Surrogate-model predictions for known or invented materials (not first-principles results)

- BeSb2 (I4122), interstitial K: an ML model of the study of a defect (r²SCAN+rVV10, against HSE06's band edges) (remark: further charges may be stable) defect's formation energy in mid-gap, under the growth that favours it 2.7 eV
- BeB2C2 (Cmce), neutral C vacancy, C-rich: ML-r2SCAN defect formation energy 3.6 eV
- SrLa<sub>2</sub>F<sub>8</sub> (Cm, monoclinic): ML-r2SCAN hole mass 6 m_e
- Zr<sub>8</sub>O<sub>2</sub>N (P-3m1, trigonal): ML-r²SCAN+rVV10 shear modulus 66 GPa
- Sr<sub>2</sub>TaW<sub>3</sub> (11-23) (R-3m, rhombohedral): ML-r2SCAN work function 2.8 eV
- beryllium sulfide (P6<sub>3</sub>mc, hexagonal): ML-HSE06 electronic permittivity 4.9
- Be9C3N2 (I-4m2): ML-r²SCAN+rVV10 (remark: without LO-TO splitting) top optical phonon 1044 cm-1
- Mg<sub>3</sub>Fe<sub>6</sub>Co<sub>22</sub>CuNi<sub>3</sub> (P3m1, trigonal): ML-r2SCAN energy of formation 0.0 eV/atom
- AuHf3N (P3m1, no. 156): ML-PBEsol phonon-limited resistivity at 300 K 48 μΩ cm
- HfZr2N (Cmc21), neutral N vacancy, N-rich: ML-r2SCAN defect formation energy 4.3 eV
- Al<sub>2</sub>GeSe<sub>2</sub> (P-3m1, trigonal), neutral vacancy on the selenium sublattice (VSe), Se-rich: ML-r²SCAN+rVV10 defect formation energy 3.9 eV
- LaV3O9 (P21/m), Si on V's site: ML-HSE06 (remark: further charges may be stable) transition level above valence band (0/-1) 1.4 eV
- ZnCdSe (Zn content 18.75%)/Al<sub>0.25</sub>Ga<sub>0.75</sub>As<sub>0.4375</sub>Sb<sub>0.5625</sub> heterojunction grown on GaAs(001): ML-HSE06 + SOC (remark: this method failed a lab check) hole barrier from the first layer into the second -1.3 eV
- Ca2AlMoO5 (Cc): ML-r²SCAN+U and HSE06 static permittivity 12
- NiCuCd<sub>2</sub>Rh<sub>2</sub> (Amm2, orthorhombic): ML-r²SCAN+rVV10 energy of formation 0.0 eV/atom
- amorphous SiO<sub>2</sub>/HfO<sub>2</sub> stack with a layer of phosphorus oxide at a cation areal density of 3.6×10¹⁴ cm⁻²: ML-r2SCAN (remark: a learned potential made the glass; this method failed a lab check; the HfO2 is largely crystalline) threshold shift -0.48 V
- amorphous Hf48Si28Sn24 oxide: ML-r²SCAN+rVV10 (remark: a learned potential made the glass) Young's modulus 111 GPa
- amorphous In23P6As71: ML-r²SCAN+rVV10 (remark: a learned potential made the glass) Young's modulus 41 GPa
- calcium indate (Cmcm, orthorhombic): ML-r²SCAN0 static permittivity 16
- AlBO3 (C2/c): ML-r2SCAN (remark: without LO-TO splitting) top optical phonon 1175 cm-1
- CsRbSiTe<sub>2</sub>S (C2/m, monoclinic): ML-r²SCAN+rVV10 energy of formation -1.0 eV/atom
- AgGe<sub>2</sub>As<sub>3</sub> (Imm2, orthorhombic): ML-r2SCAN bulk modulus 64 GPa
- Ca2Pt3AuGa4 (P21/m), (100) surface: ML-r2SCAN surface energy 1.0 J/m2
- silicon yttrium scandium tantalum oxide glass (Si<sub>0.39</sub>Y<sub>0.26</sub>Sc<sub>0.19</sub>Ta<sub>0.16</sub>O<sub>1.855</sub>): ML-r2SCAN (remark: a learned potential made the glass) formation energy -3.3 eV/atom
- Rh(111)/α-In<sub>2</sub>Se<sub>3</sub> monolayer (octahedral In down): ML-r²SCAN+rVV10 unrelaxed work of separation 1.8 J/m²
- Sc<sub>4</sub>Bi<sub>3</sub>Se (11-26) (R-3m, rhombohedral): ML-r2SCAN work function 3.8 eV
- TaIr<sub>3</sub> (Pm-3m, cubic): ML-r2SCAN mean linear thermal expansion at 300 K 6 ppm/K
- HfTa<sub>2</sub>Ir<sub>2</sub>PtInSn<sub>2</sub> (Imm2, orthorhombic): ML-r2SCAN bulk modulus 179 GPa
- hafnium(IV) nitride (C2/m, monoclinic), interstitial hafnium (Hf<sub>i</sub>): ML-r²SCAN with HSE06 band edges (remark: further charges may be stable) transition level above valence band (+1/0) 2.0 eV
- Sr2Ni7Te15Au8 (P2/m), (001) surface: ML-r2SCAN work function 4.5 eV
- Y<sub>8</sub>GeSe<sub>3</sub>S<sub>4</sub> (R-3m, rhombohedral): ML-r2SCAN estimated band gap 0.0 eV
- hexagonal CoSn(0001) on a cubic SrPo(100) substrate: ML-r²SCAN+rVV10 with HSE06 band edges (remark: this method failed a lab check) electron barrier 0.6 eV